Machine-learning estimates, not calculations

cubic Mo₃Ge (100) deposited on cubic PbSe (100); ML-r²SCAN+rVV10 (remark: this method failed a lab check: work of separation); work of separation: 1.88 J/m²
cubic SmRh (111) deposited on orthorhombic Ti₃B₄ (001); ML-r²SCAN+rVV10; work of separation: 3.4 J/m²
cubic Fe₃Si (110) deposited on orthorhombic ZnGeN₂ (100); ML-r²SCAN+rVV10 (remark: this method failed a lab check: work of separation); work of separation: 2.33 J/m²
tetragonal SrBr₂ (100) deposited on rhombohedral InSe (0001); ML-r²SCAN+rVV10; work of separation: 0.26 J/m²
Pm-3m NiAl(110) on R-3m BaTiF6(10-10); ML-r²SCAN+rVV10 (remark: this method failed a lab check: work of separation); work of separation: 0.37 J/m²
I4/mmm ZrH2(101) on R-3m Ti5Al2C3(0001); ML-r²SCAN+rVV10; work of separation: 3.03 J/m²
tetragonal NbP (103) deposited on cubic TiTc (111); ML-r²SCAN+rVV10; work of separation: 4.05 J/m²
cubic LaSn₃ (100) deposited on hexagonal VB₂ (10-12); ML-r²SCAN+rVV10; work of separation: 2.61 J/m²
tetragonal CuAl₂ (211) deposited on cubic Au (111); ML-r²SCAN+rVV10; work of separation: 2.54 J/m²
trigonal Ti₆O (0001) deposited on hexagonal Nb₅N₆ (0001); ML-r²SCAN+rVV10; work of separation: 4.67 J/m²
tetragonal GdVO₄ (100) deposited on hexagonal CaIn₂P₂ (0001); ML-r²SCAN+rVV10; work of separation: 0.94 J/m²
tetragonal YSi₂ (101) deposited on cubic Cu (100); ML-r²SCAN+rVV10; work of separation: 2.55 J/m²
cubic NaI (100) deposited on orthorhombic PtO₂ (010); ML-r²SCAN+rVV10; work of separation: 0.75 J/m²
Fm-3m CsF(100) on Fd-3m MgAl2O4(100); ML-r²SCAN+rVV10; work of separation: 1.39 J/m²
monoclinic Pt₃Si (11-1) deposited on cubic Ge (100); ML-r²SCAN+rVV10 (remark: this method failed a lab check: work of separation); work of separation: 2.54 J/m²
trigonal MgBr₂ (0001) deposited on rhombohedral Sr₂NI (10-14); ML-r²SCAN+rVV10; work of separation: 0.25 J/m²
P42/mnm CrO2(110) on I-42d AgGaSe2(101); ML-r²SCAN+rVV10 (remark: this method failed a lab check: work of separation); work of separation: 1.07 J/m²
orthorhombic SrZnO₂ (001) deposited on hexagonal BaNiO₃ (10-10); ML-r²SCAN+rVV10; work of separation: 1.1 J/m²
cubic TmIn₃ (100) deposited on hexagonal Mg (0001); ML-r²SCAN+rVV10; work of separation: 1.5 J/m²
hexagonal TaS₂ (0001) deposited on rhombohedral YOF (0001); ML-r²SCAN+rVV10 (remark: this method failed a lab check: work of separation); work of separation: 0.3 J/m²
cubic MgTe₂ (100) deposited on cubic RbI (100); ML-r²SCAN+rVV10; work of separation: 0.27 J/m²
tetragonal Mo₅Si₃ (110) deposited on trigonal GaPO₄ (10-12); ML-r²SCAN+rVV10 (remark: this method failed a lab check: work of separation); work of separation: 2.3 J/m²
P4/mmm PdHg(111) on I4/mcm Cr5B3(001); ML-r²SCAN+rVV10; work of separation: 3.51 J/m²
tetragonal Nb₃Si (110) deposited on cubic ZnTe (110); ML-r²SCAN+rVV10 (remark: this method failed a lab check: work of separation); work of separation: 2.21 J/m²
cubic TiN (100) deposited on tetragonal AgGaSe₂ (101); ML-r²SCAN+rVV10 (remark: this method failed a lab check: work of separation); work of separation: 0.7 J/m²
Al (001) on Ti₅Si₃ (10−10); ML-r²SCAN+rVV10 (remark: this method has passed no lab check, and failed one on pairs that react); work of separation: 2.81 J/m²
orthorhombic Sr₂GeSe₄ (010) deposited on cubic Sr₃BiN (110); ML-r²SCAN+rVV10; work of separation: 1.23 J/m²
cubic InP (110) deposited on orthorhombic NiFe₂O₄ (100) [spinel (110)]; ML-r²SCAN+rVV10; work of separation: 1.42 J/m²
cubic LiBr (100) deposited on trigonal Tm₂O₂S (0001); ML-r²SCAN+rVV10; work of separation: 0.38 J/m²
hexagonal La (0001) deposited on monoclinic MgWO₄ (010); ML-r²SCAN+rVV10 (remark: this method failed a lab check: work of separation); work of separation: 1.16 J/m²
P6/mmm HfB2(0001) on Pm-3m YMg(100); ML-r²SCAN+rVV10; work of separation: 4.29 J/m²
orthorhombic Y₄C₅ (010) deposited on cubic YbHg (110); ML-r²SCAN+rVV10; work of separation: 2.1 J/m²